Estimated by a model fitted to DFT

When the Pt (001)–LaInO₃ (100) (orthorhombic perovskite type) interface is calculated with ML-r2SCAN+rVV10 (remark: this method failed a lab check: a work of adhesion's change between two substrates), the interfacial work of separation is 1.89 J/m2.